Estimates for ideal, clean interfaces

[estimated r2SCAN+rVV10] CoSi2(110)/HfMo2(110): work of separation = 5 J/m²
[estimated r2SCAN+rVV10] V(100)/Ta2C(01-11): work of separation = 4.7 J/m²
[estimated r2SCAN+rVV10] Ge(111)/Mg2Sn(111): work of separation = 1.2 J/m²
[estimated r2SCAN+rVV10] I4/mcm Pt3Ge(101) on P4/nmm LaCuOS(001) (remark: this method failed a lab check: work of separation): work of separation = 2 J/m²